# Learned estimates of DFT results for real and hypothetical materials (not calculations)

When Sr₃Cu₂O₄Cl₂ [I4/mmm, No. 139] is calculated with ML-HSE, the high-frequency dielectric constant ε∞ is 4.0. When Zn4MnSe4S [Imm2] is calculated with ML-r²SCAN, the estimated Eg is 2.0 eV.